Estimates for ideal, clean interfaces

| Crystal | Method | Remark | Work of separation (WoS) [J/m2] |
|---|---|---|---|
| P6/mmm BaAg$_5$ (11-21) covered by Pm-3m TbHg (110) | estimated r²SCAN+rVV10 | - | 1.8 |
| I4$_1$/a CaMoO$_4$ (101) covered by P2$_1$2$_1$2 Pd$_7$Se$_4$ (110) | estimated r²SCAN+rVV10 | this method failed a lab check: work of separation | 0.78 |